Neural-network predictions for known or invented materials (not calculations)

Li<sub>3</sub>UN<sub>3</sub> (space group I4mm, no. 107), vanadium substitutional on U; ML-r2SCAN with HSE06 band edges (remark: further charges may be stable); (1+/0) thermodynamic transition level above the valence band edge 0.6 eV
MgCu<sub>5</sub>SiAs<sub>3</sub>S<sub>13</sub> (space group P-1, no. 2), H in an interstitial position; ML-r2SCAN with HSE06 band edges (remark: further charges may be stable); (1+/0) thermodynamic transition level above the valence band edge 1.0 eV
Mg<sub>2</sub>GaPN<sub>4</sub> (space group Pmn2<sub>1</sub>, no. 31), N self-interstitial; ML-HSE06 hybrid DFT (remark: further charges may be stable); (1+/0) thermodynamic transition level above the valence band edge 0.9 eV
ZnSe (space group F-43m, no. 216), Cr substitutional on Zn; ML-r2SCAN with HSE06 band edges (remark: further charges may be stable); (1+/0) thermodynamic transition level above the valence band edge 0.7 eV
Zn3Mo2O9 (space group P21/m), Li on Zn's site; ML-r2SCAN with HSE06 band edges (remark: further charges may be stable); (1+/0) thermodynamic transition level above the valence band edge 0.6 eV
MgB<sub>2</sub>C<sub>2</sub> (space group Cmce, no. 64), Er substitutional on Mg; ML-HSE06 hybrid DFT (remark: further charges may be stable; 4f levels left out); (1+/0) thermodynamic transition level above the valence band edge 1.6 eV
SrMgB2O5 (space group P21/c), Si on B's site; ML-r2SCAN with HSE06 band edges (remark: further charges may be stable); (1+/0) thermodynamic transition level above the valence band edge 4.3 eV
BN (space group F-43m), S on N's site; ML-r2SCAN with HSE06 band edges (remark: further charges may be stable); (1+/0) thermodynamic transition level above the valence band edge 5.5 eV
Cs<sub>2</sub>H<sub>2</sub>Po (space group C2/c, no. 15), Ta substitutional on Po; ML-r2SCAN with HSE06 band edges (remark: further charges may be stable); (1+/0) thermodynamic transition level above the valence band edge 1.5 eV
TlCd(NO<sub>2</sub>)<sub>3</sub> (space group R3, no. 146), F substitutional on O; ML-r2SCAN with HSE06 band edges (remark: further charges may be stable); (1+/0) thermodynamic transition level above the valence band edge 1.0 eV
Ga<sub>2</sub>AlSb<sub>3</sub> (space group I-4m2, no. 119), Ho substitutional on Ga; ML-r2SCAN+rVV10 with HSE06 band edges (remark: further charges may be stable; 4f levels left out); (1+/0) thermodynamic transition level above the valence band edge 0.0 eV
RbH (space group Fm-3m, no. 225), Li in an interstitial position; ML-HSE06 hybrid DFT (remark: further charges may be stable); (1+/0) thermodynamic transition level above the valence band edge 3.9 eV
6H-Ba<sub>4</sub>Ta<sub>2</sub>O<sub>9</sub> (space group P6<sub>3</sub>/m, no. 176), Fe substitutional on Ta; ML-DD-RSH-CAM (remark: further charges may be stable); (1+/0) thermodynamic transition level above the valence band edge 1.4 eV
BaY<sub>4</sub>Si<sub>5</sub>O<sub>17</sub> (space group P2<sub>1</sub>/m, no. 11), vanadium substitutional on Y; ML-r2SCAN with HSE06 band edges (remark: further charges may be stable); (1+/0) thermodynamic transition level above the valence band edge 2.4 eV
Ga4SnO7 (space group Pmn21), Cr on Sn's site; ML-HSE06 hybrid DFT (remark: further charges may be stable); (1+/0) thermodynamic transition level above the valence band edge 1.6 eV
Ba<sub>3</sub>W<sub>2</sub>O<sub>9</sub> (space group C2/c, no. 15), La substitutional on Ba; ML-r2SCAN with HSE06 band edges (remark: further charges may be stable); (1+/0) thermodynamic transition level above the valence band edge 3.8 eV